Estimated by a model fitted to DFT

- cubic ScSe(100)/cubic Pd13Te3(100) junction: surrogate r2SCAN+rVV10 work of separation 2.35 J/m²
- hexagonal Sm(0001)/hexagonal Ru(0001) junction: surrogate r2SCAN+rVV10 work of separation 3.9 J/m²
- tetragonal NbIr(101)/cubic AlSb(111)A junction: surrogate r2SCAN+rVV10 (remark: this method failed a lab check: work of separation) work of separation 2.58 J/m²
- tetragonal Ta2Se(001)/hexagonal Nb3Te4(10-10) junction: surrogate r2SCAN+rVV10 work of separation 0.81 J/m²
- orthorhombic SrGa2Te4(010)/rhombohedral RbTbS2(0001) junction: surrogate r2SCAN+rVV10 work of separation 0.76 J/m²
- Pt3Sn(111) on B-ended TiB2(0001) (aluminium diboride structure): surrogate r2SCAN+rVV10 (remark: this method has passed no lab check, and failed one on pairs that react) work of separation 3.39 J/m²
- Ta2O5(111) (B-type pentoxide type) with an Y(0001) overlayer: surrogate r2SCAN+rVV10 (remark: this method failed a lab check: a work of adhesion's change between two substrates) work of separation 2.67 J/m²
- cubic TbMg(100)/cubic HfW2(111) junction: surrogate r2SCAN+rVV10 work of separation 3.71 J/m²
- rhombohedral La4Ti3O12(01-12)/orthorhombic PdF4(010) junction: surrogate r2SCAN+rVV10 work of separation 1.79 J/m²
- InTaO4(010) (wolframite type) with a TiN(001) overlayer: surrogate r2SCAN+rVV10 (remark: this method failed a lab check: a work of adhesion's change between two substrates) work of separation 1.39 J/m²
- tetragonal Ta2Se(001)/cubic Bi12SiO20(100) junction: surrogate r2SCAN+rVV10 (remark: this method failed a lab check: work of separation) work of separation 0.42 J/m²
- cubic BN(110)/cubic MgSe2(110) junction: surrogate r2SCAN+rVV10 work of separation 0.73 J/m²
- hexagonal Pd2Ge(10-10)/orthorhombic CuSe2(010) junction: surrogate r2SCAN+rVV10 work of separation 1.41 J/m²
- InTaO4(−111) (wolframite type) with a Re(0001) overlayer: surrogate r2SCAN+rVV10 (remark: this method failed a lab check: a work of adhesion's change between two substrates) work of separation 1.54 J/m²
- cubic NiSi2(111)/cubic TmIn3(100) junction: surrogate r2SCAN+rVV10 work of separation 2.09 J/m²
- cubic Mg2Si(110)/tetragonal HfO2(100) junction: surrogate r2SCAN+rVV10 work of separation 1.51 J/m²